In place of calculations or measurements, all entries below give a machine-learned model's estimate of what the named method would yield. Some random noise has been added.

Within surrogate HSE06, the binding energy (separated minus paired, all defects neutral) for the Pt_La substitutional defect and the O monovacancy on neighbouring sites in La2O3 comes to 1.0 eV.
The surrogate r2SCAN+rVV10 result for the relaxed film-substrate work of separation of La(111)/B-ended ZrB2(0001) (aluminium diboride structure) with 3.8 S atoms per square nanometre between film and substrate (remark: this method has passed no lab check, and failed one on pairs that react) is 4.6 J/m2.
In surrogate HSE06, the complex binding energy (sum of the two neutral formation energies minus that of the neutral pair) associated with Bi at a site normally held by Al directly beside one H atom in an interstitial position in θ-Al2O3 is 1.6 eV.
Surrogate r2SCAN relaxed separation work (lower of the values for leaving the impurity on the film or on the substrate) for TiN(001)/polar orthorhombic hafnia-type HfO2(100) with 5.5 atoms/nm² of F between film and substrate (remark: not checked against measurements): 1.3 J/m2.
Result for an extra Ag atom between lattice sites at the boundary between Si(110) and a film of ScAl3 (remark: an idealized interface), surrogate r2SCAN level, interfacial segregation energy: -2.0 eV.
Note that the surrogate HSE06 pair binding energy for SnO containing Ag occupying one Sn site and an extra Zn atom between lattice sites as nearest neighbours (remark: all defects neutral) is about 1.70 eV.
Method: surrogate HSE06; property: binding energy (drop in energy from two distant neutral defects to one neutral pair); structure: one B atom in place of a host Al atom in the first coordination shell of a single Ni interstitial in zinc-blende AlAs; value: 0.1 eV.
Method: surrogate HSE06; property: total association energy (energy released when the vacancy and all dopants come together, all species neutral); structure: a monovacancy with three Sb and one Ga substituted in its first shell in Si (Fd-3m); value: 6.2 eV.
Note that the surrogate r2SCAN relaxed work of separation for the Cd(0001)/HfO2(001) (tetragonal zirconia structure) interface after the addition of 6.7 B atoms per square nanometre (remark: not checked against measurements) is about 0.2 J/m².
Q: What is the surrogate HSE06 pair binding energy (neutral charge states, negative if unbound) for Mg substituting for Si and the Na interstitial in adjacent positions in the SiGe lattice? A: 1.8 eV.
[surrogate HSE06] The neutral binding energy (referenced to the two isolated neutral defects, positive if pairing is favoured) for an added Hf atom on top of the layer paired with the Sc adatom at nearest-neighbour distance in monolayer MoTe2 is about 0.94 eV.
According to surrogate HSE06, the binding energy (energy released when two neutral defects form a neutral pair) for InGaAs2 containing the Se_As substitutional defect and Al substituting for Ga as nearest neighbours equals 0.6 eV.
